# Predictions of a model fitted to DFT for known or invented materials

* LiCuCl3 (space group P2_1/c, No. 14): ML-r²SCAN vibrational free energy (200 K) 9.2 meV/atom
* LuGaAl (space group P-62m): ML-r²SCAN permittivity at 633 nm (ε2) 29.0
* GaIrZn (space group Cmcm, No. 63): ML-r²SCAN absorption of a small sphere in water (400 to 700 nm) 20.4 μm²/μm³
* ZrMgAl (space group P6_3mc, No. 186): ML-r²SCAN elastic constant (C12) 49 GPa